Compound  Space group  Theory  Result
HoTaCr₃Ga₂O₁₃  Cmmm, no. 65  ML-r²SCAN+U  bulk elastic modulus 229 GPa
Mn2CrSbO6  R-3c  ML-r²SCAN+U  modulus of rigidity (G) 84 GPa
Ta₄In₃Ga₂C₃  P312, no. 149  ML-DFT (r2SCAN)  electron-phonon resistivity at 300 K 23.9 uOhm cm
CaCuSn₂  P4/nmm, no. 129  ML-DFT (r2SCAN)  Drude plasma energy ħΩ_p 5.44 eV
Ti3PO  Cmcm  ML-hybrid DFT (HSE06)  estimated E_gap 0.00 eV
Cs₂K₃YbSeBr₁₂  Fm-3m, no. 225  ML-hybrid DFT (HSE06)  estimated E_gap 1.73 eV
CaSn2Hf3  P6/mmm  ML-DFT-PBEsol  modulus of rigidity (G) 52 GPa
SrGeSe₂  I222, no. 23  ML-DFT (r2SCAN)  r2SCAN-calculated ε_inf 8.4